Estimated by a model fitted to DFT

ML-estimated HSE06 run on 4H-silicon carbide, Si-site S next to Si-site In (remark: shallow levels aren't counted) finished: acceptor level (0/-1) below Ec = 0.42 eV
surrogate HSE06 run on hafnium oxide in Pca2₁, interstitial F atom next to Hf-site La finished: complex binding energy (positive means attraction) for La_Hf[0] + Fᵢ[+1] ⇌ (La_Hf-Fᵢ)[+1] = 1.35 eV